Estimates, from a fitted model

# ML-estimated band gap energy [electron volts]; ML-estimated thermal conductivity λ [W/(m K)]
Ba1.7Sr0.3YbNbO6 (Fm-3m) 3.9, 2.77
RbCs3Ni2I3Cl5 2.1, 0.56
Si0.05Ge0.95Te 0.68, 1.54
tetragonal Hg0.8Cd0.2S (I-4m2) 1.0, 1.06
tetragonal K2MgTiTe4 (I-4) 1.3, 0.74
RbCu2BCl2O3 3.0, 2.18
Cu3AsPO3 2.0, 1.74
Ge0.04Pb0.96Se 0.23, 1.47